# Neural-network predictions for known or invented materials

ML-r2SCAN run on Ag5Te18Pd3Au10 (No. 2), (1 1 0)-oriented surface finished: surface energy per unit area = 0.29 J/m²
ML-r2SCAN run on Ag3SiI4 (I-42m), (110) surface finished: surface energy per unit area = 0.03 J/m²
ML-r2SCAN run on Na2Ca4O10 (No. 14), (1 1 1)-oriented surface finished: surface energy per unit area = 0.62 J/m²
ML-PBEsol run on scandium cadmium boride Sc3CdB (No. 221), (3 1 0)-oriented surface finished: surface energy per unit area = 1.59 J/m²